Approximate values: calculated results with some random noise added.

Based on approximate DFT (r2SCAN), the free energy of segregation to grain boundaries for Cu in the Co matrix (T = 650 K) is estimated at -0.28 eV.
Turning to vanadium in an hcp Co matrix (T = 850 K), the approximate DFT (r2SCAN) free energy of segregation to grain boundaries amounts to about -0.25 eV.
Applied to Sn in the Mo matrix (T = 900 K), approximate DFT (r2SCAN) gives the free energy of segregation to grain boundaries as -0.93 eV.
The approximate DFT (r2SCAN) result for the free energy of segregation to grain boundaries of Fe in the Pt matrix (T = 650 K) is about 0.17 eV.
[approximate DFT (r2SCAN)] The free energy of segregation to grain boundaries for Cl in Cu at 650 K is -1.21 eV.
With approximate DFT (r2SCAN), the free energy of segregation to grain boundaries for Na in the Ir matrix (T = 700 K) is about -0.74 eV.
With approximate DFT (r2SCAN), the free energy of segregation to grain boundaries for P in the Co matrix (T = 400 K) is about -1.15 eV.
What does approximate DFT (r2SCAN) give for the free energy of segregation to grain boundaries of In in the Al matrix (T = 700 K)? about -0.51 eV.
For the free energy of segregation to grain boundaries of Ir in the Ti matrix (T = 550 K), approximate DFT (r2SCAN) yields about -0.68 eV.
In this work, the free energy of segregation to grain boundaries for Tc in the Ag matrix (T = 550 K) at the approximate DFT (r2SCAN) level is about -0.20 eV.
The approximate DFT (r2SCAN) data give the free energy of segregation to grain boundaries for vanadium in the Ru matrix (T = 800 K) as -0.25 eV.
